Machine-learning estimates, not calculations

| Formula | Space group | Case | Functional | Remark | Result |
|---|---|---|---|---|---|
| InGaZnO₄ (indium gallium zinc oxide) | P2/m | As at the In position adjacent to Si at the Zn position, an ordered alloy | ML-estimated hybrid DFT (HSE06) | - | binding energy E_b for As_In[0] + Si_Zn[2+] → (As_In-Si_Zn)[2+] (energy cost of separating the pair) 0.18 eV |
| C | Fd-3m | W–vacancy pair moving on the C sublattice, diamond-cubic, singly negative | estimated hybrid DFT (HSE06) | - | migration barrier 8.12 eV |
| zinc-blende SiGe | F-43m | As on Si's site next to I on Ge's site, an ordered alloy | ML-estimated hybrid DFT (HSE06) | - | binding energy E_b for As_Si[1+] + I_Ge[1+] → (As_Si-I_Ge)[2+] (energy cost of separating the pair) 0.32 eV |
| wurtzite AlN | P63mc | Ga on Al's site next to Mn on Al's site | surrogate hybrid DFT (HSE06) | - | binding energy E_b for Ga_Al[0] + Mn_Al[1-] → (Ga_Al-Mn_Al)[1-] (energy cost of separating the pair) -0.04 eV |
| HfO₂ (hafnium oxide) | Pca2₁ | Al at the Hf position adjacent to As at the O position | estimated hybrid DFT (HSE06) | - | binding energy E_b for Al_Hf[1-] + As_O[3+] → (Al_Hf-As_O)[2+] (energy cost of separating the pair) 2.53 eV |
| ZB GaAs | - | Cu at the Ga position adjacent to W at the Ga position | ML-estimated hybrid DFT (HSE06) | - | binding energy E_b for neutral pair from neutral constituents (energy cost of separating the pair) 1.79 eV |
| YOF | R-3m | Brᵢ migration, rhombohedral, singly positive | ML-DFT (r2SCAN) | - | migration barrier 1.23 eV |
| wurtzite GaN | P6₃mc | F at the N position adjacent to an interstitial Co atom | ML-hybrid DFT (HSE06) | - | binding energy E_b for F_N[0] + Coᵢ[1+] → (F_N-Coᵢ)[1+] (energy cost of separating the pair) 0.84 eV |
| diamond cubic Si | Fd-3m | interstitial Co next to interstitial Mn | estimated hybrid DFT (HSE06) | shallow levels aren't counted | trap level E_t − E_v (1+/0) 0.81 eV |
| α-Al2O3 | R-3c | As on O's site next to I on O's site | estimated hybrid DFT (HSE06) | - | binding energy E_b for As_O[4+] + I_O[2+] → (As_O-I_O)[6+] (energy cost of separating the pair) -0.97 eV |
| ZrSiO₄ | I4₁/amd | Nᵢ migration, zircon-type, singly negative | ML-estimated DFT (r2SCAN) | - | migration barrier 1.33 eV |
| α-quartz SiO₂ | P3₂21 | Al at the Si position adjacent to Na at the Si position | ML-hybrid DFT (HSE06) | - | binding energy E_b for Al_Si[1-] + Na_Si[0] → (Al_Si-Na_Si)[1-] (energy cost of separating the pair) 1.19 eV |